Output of a DFT surrogate (not first-principles results)

- bixbyite dicerium trioxide, missing O atom: ML-DD-RSH-CAM (remark: further charges may be stable) acceptor level (0/-) above E_v 3.37 eV
- BaBeGeO4 [P31c], Be on Ge's site: ML-r²SCAN with HSE06 band edges (remark: further charges may be stable) acceptor level (0/-) above E_v 1.88 eV